{"compound": "EuGa2Se2Te2", "space_group": "Cccm", "method": "ML-r2SCAN+rVV10", "estimated band gap [eV]": 0.2}
{"compound": "Al₂Cr₃Ca(110) surface", "space_group": "No. 65", "method": "ML-DFT (r2SCAN)", "adsorption energy of H by r2SCAN [eV]": -0.7}
{"compound": "HfSc12Au6", "space_group": "R-3", "method": "ML-DFT (r2SCAN)", "plasma frequency [eV]": 1.4}
{"compound": "MgNi₆Y₁₂", "space_group": "No. 204", "method": "ML-DFT (r2SCAN)", "bulk modulus [GPa]": 55}